Task: estimate the ML-HSE result for a silicon dopant on a phosphorus site (SiP) in CuIn2PS2 [I-4m2] (remark: further charges may be stable).
Answer: acceptor ionization energy (0/1-) 0.2 eV

Q: What does an ML model of a dielectric-dependent hybrid + spin-orbit coupling give for the β-AlIn0.25Ga0.75O3/β-Ga2O3 heterojunction on β-Al1.5In0.25Ga0.25O3(−201) (remark: this method failed a lab check)?
A: The valence band offset (β-AlIn0.25Ga0.75O3 relative to β-Ga2O3) is 0.0 eV.